Estimates from a network trained on simulations (not first-principles results).

Crystal	Symmetry	System	Method	Remark	Result
ZnSn$_3$O$_6$	Ia-3	-	ML-DFT-r2SCAN	-	predicted band gap 0.00 eV
Mg$_8$In$_3$	C2/m	(100) face	ML-DFT-r2SCAN	-	work function 3.75 eV
ML tungsten diselenide/indium(001) interface	-	-	ML-r²SCAN+rVV10	-	unrelaxed work of separation 0.37 J/m²
K$_2$Ni$_3$SeO$_8$	P2$_1$/c	-	ML-r²SCAN+U	-	shear modulus 37.1 GPa
crystalline MoOs–zirconia interface	-	-	ML-DFT-r2SCAN	a learned potential made the glass	unrelaxed work of separation 2.89 J/m²
tetragonal InGaAs$_2$(112) [zincblende (110)]/cubic rubidium bromide (110) interface	-	-	ML-r²SCAN+rVV10	this method failed a lab check	work of separation 0.33 J/m²
InCrNbO$_7$	P2$_1$/c	300 K	ML-r²SCAN+rVV10	-	isotopically pure lattice thermal conductivity 1.63 W/(m K)
largely disordered Pt3Lu on amorphous HfO2	-	-	ML-DFT-r2SCAN	a learned potential made the glass	unrelaxed work of separation 3.06 J/m²
magnesium hexaboride	Pm-3m	(111) face	ML-DFT-r2SCAN	-	adsorption energy of O by r2SCAN -1.70 eV
Ga$_2$AgZn$_{16}$	R3m	(01-12) face	ML-DFT-r2SCAN	-	surface energy 0.79 J/m2
AgZnAsSe$_3$	Cc	-	ML-DFT-HSE06	-	electronic permittivity 8.1
KNaZnF₆	P312	-	ML-DFT-r2SCAN	-	hole mass 28.9 m_e
amorphous Ta49Fe32Y19	-	-	ML-DFT-r2SCAN	a learned potential made the glass; the modulus is about 15% above a fully relaxed glass's	Young's modulus 86 GPa
TlInO$_3$	Pnma	-	ML-r²SCAN+U and HSE06	-	static dielectric constant 22.0
Mg$_2$InIrO$_4$	P-3m1	300 K	ML-DFT-r2SCAN	-	isotopically pure lattice thermal conductivity 20.0 W/(m K)
W2MoTe2Se4	P3m1	-	ML-r²SCAN+rVV10	-	shear modulus 33.0 GPa
Zr$_2$WOs$_3$	R-3m	(01-15) face	ML-DFT-r2SCAN	-	work function 4.26 eV
CuAu(101) on top of vanadium carbide (110)	-	-	ML-r²SCAN+rVV10	this method failed a lab check	work of separation 3.02 J/m²
PdCuIn$_2$	Cmme	(310) face	ML-r²SCAN+rVV10	-	work function 4.38 eV
Eu$_5$Bi$_3$	P6$_3$/mcm	(10-12) face	ML-DFT-PBEsol	-	surface energy 0.64 J/m2
SiSeS glass (atomic ratio Si:Se:S = 16:72:12)	-	-	ML-DFT-HSE06	a learned potential made the glass	predicted gap without tail states 2.52 eV
MnNb$_2$S$_6$	P6$_3$/mcm	-	ML-r²SCAN+rVV10	-	predicted band gap 0.00 eV
PdPbCl5O6	P-31m	-	ML-DFT-r2SCAN	-	plasma frequency 1.51 eV
CuNiGaF$_6$	P-31c	(0001) face, from the bulk band edges	ML-DFT-HSE06	-	ionization energy 5.90 eV
Ti12VB15C6	P-62m	-	ML-DFT-r2SCAN	-	phonon-limited resistivity at 300 K 18.1 μΩ cm
RbAg7Cd4Si4S16	P1	-	ML-r²SCANh	-	formation energy -0.67 eV/atom
Na$_2$SnSe$_3$	P-1	Se antisite on the Sn site	ML-r²SCAN+rVV10 with HSE06 band edges	further charges may be stable	transition level above valence band (0/-1) 1.64 eV
Mn6ZrO7	P-4m2	-	ML-r²SCAN+U	-	shear modulus 30.2 GPa
Ca2IrGa6	P-3m1	-	ML-DFT-r2SCAN	-	plasma frequency 4.22 eV
AlGaAs$_2$(110) with a Ti$_3$Ga overlayer	-	-	ML-DFT-r2SCAN	-	interface energy 0.40 J/m²
Cs₂IrCl₂F₄	Fmmm	-	ML-r²SCAN+rVV10	-	predicted band gap 0.46 eV
ErAlTe$_3$	Cmcm	Er self-interstitial, growth conditions giving the lowest defect formation energy	ML-r²SCAN+rVV10 with HSE06 band edges	further charges may be stable	formation energy with Fermi level in mid gap 2.27 eV